# Properties predicted by machine learning for known or invented materials (not first-principles results)

MgSiO3 (Cmc21) (at 300 K) was studied in ML-DFT-r2SCAN, where its phonon frequency at which cumulative κ_lat reaches 90% of the total equals 360 cm-1.
Sr3BSbS7 (Pnma) (T/K = 300) was studied in ML-r²SCAN+rVV10, where its phonon frequency at which cumulative κ_lat reaches 90% of the total equals 124 cm-1.
CuZn2LaTe4 (I-42m) (T/K = 300) was studied in ML-r²SCAN+rVV10, where its phonon frequency at which cumulative κ_lat reaches 90% of the total equals 81 cm-1.
Within ML-DFT-r2SCAN, LaF3 (Pnma) (at 300 K) is found to have a phonon frequency at which cumulative κ_lat reaches 90% of the total of 190 cm-1.
NiS2O7 (P-1) (T/K = 300) was studied in ML-DFT-r2SCAN, where its phonon frequency at which cumulative κ_lat reaches 90% of the total equals 189 cm-1.
TmScO3 (Pnma) (T/K = 300) was studied in ML-DFT-r2SCAN, where its phonon frequency at which cumulative κ_lat reaches 90% of the total equals 355 cm-1.
Within ML-r²SCAN+rVV10, Sr2In3BiTe5S3 (Cmc21) (T/K = 300) is found to have a phonon frequency at which cumulative κ_lat reaches 90% of the total of 86 cm-1.
K2Ca3Si3O10 (C2/c) (T/K = 300) was studied in ML-DFT-r2SCAN, where its phonon frequency at which cumulative κ_lat reaches 90% of the total equals 266 cm-1.
Sr2Y(MoO3)2F3 (Pbcn) (T/K = 300) was studied in ML-DFT-r2SCAN, where its phonon frequency at which cumulative κ_lat reaches 90% of the total equals 305 cm-1.
Within ML-DFT-r2SCAN, SmAgTiO4 (P-421m) (at 300 K) is found to have a phonon frequency at which cumulative κ_lat reaches 90% of the total of 399 cm-1.
Within ML-DFT-r2SCAN, Nd3RuO7 (Cmc21) (T/K = 300) is found to have a phonon frequency at which cumulative κ_lat reaches 90% of the total of 223 cm-1.
CrTeS4 (P1) (T/K = 300) was studied in ML-r²SCAN+rVV10, where its phonon frequency at which cumulative κ_lat reaches 90% of the total equals 107 cm-1.
BiSCl (Pnma) (T/K = 300) was studied in ML-r²SCAN+rVV10, where its phonon frequency at which cumulative κ_lat reaches 90% of the total equals 121 cm-1.
Within ML-r²SCAN+rVV10, Ag2TeO3 (C2/m) (T/K = 300) is found to have a phonon frequency at which cumulative κ_lat reaches 90% of the total of 187 cm-1.
Within ML-r²SCAN+U, MnHf4(AsO4)6 (R-3) (T/K = 300) is found to have a phonon frequency at which cumulative κ_lat reaches 90% of the total of 166 cm-1.
Within ML-r²SCAN+U, MgCo2SbO6 (R3) (at 300 K) is found to have a phonon frequency at which cumulative κ_lat reaches 90% of the total of 163 cm-1.